Values estimated by a neural network for materials that may not exist.

Task: estimate the ML-r2SCAN+rVV10 with HSE06 band edges result for SrF2(111) [Fm-3m] grown on Cs2ZrCl6(111) [Fm-3m].
Answer: valence band offset E_v(SrF2) − E_v(Cs2ZrCl6) -1.41 eV

Task: estimate the ML-r²SCAN result for the (110) surface of Au2CrSi (Fm-3m).
Answer: work function Φ 4.71 eV

Task: estimate the ML-r²SCAN result for hexagonal Dy3AgGeS7 (P63).
Answer: conduction-band effective mass 0.87 m_0

Q: What does ML-r2SCAN with HSE06 band edges give for a substitutional nickel impurity at the calcium site in orthorhombic dicalcium silicide (Pnma) (remark: further charges may be stable)?
A: The (-/0) level relative to the valence band maximum is 0.23 eV.